Cmcm LaRh(010) on C2/m Ni3Sn4(001) | ML-r²SCAN+rVV10 (remark: this method failed a lab check) | interfacial work of separation: 2.1 J/m^2
tetragonal Nb5Si3(110) covered by tetragonal HgCdTe2(100) [zincblende (110)] | ML-r²SCAN+rVV10 (remark: this method failed a lab check) | interfacial work of separation: 2.2 J/m^2
rhombohedral Bi(01-12) covered by rhombohedral CdCN2(11-20) | ML-r²SCAN+rVV10 (remark: this method failed a lab check) | interfacial work of separation: 0.6 J/m^2
cubic RbF(100) covered by cubic RuAl(111) | ML-r²SCAN+rVV10 (remark: this method failed a lab check) | interfacial work of separation: 0.7 J/m^2
cubic SiGe(110) covered by scheelite-type CaZnF4(112) | ML-r²SCAN+rVV10 (remark: this method failed a lab check) | interfacial work of separation: 1.2 J/m^2
tetragonal Ca3BN3(110) covered by tetragonal Cu2ZnSnSe4(100) | ML-r²SCAN+rVV10 (remark: this method failed a lab check) | interfacial work of separation: 0.8 J/m^2
triclinic In4Sn3O12(01-1) covered by fluorite CaF2(111) | ML-r²SCAN+rVV10 (remark: this method failed a lab check) | interfacial work of separation: 1.1 J/m^2
tetragonal BaTiO3(100) covered by rock-salt KF(100) | ML-r²SCAN+rVV10 (remark: this method failed a lab check) | interfacial work of separation: 1.4 J/m^2